Estimates, from a fitted model

Each compound, then its ML-estimated elastic constant c13 [GPa]
BaClBr (P4/nmm) 22
Ga0.98Y0.02N (P63mc) 110
Mg0.99Mn0.01H2O2 8
Na4Sn2O5 28
InAlH5.5Cl0.5 8
DyGa2Si2 59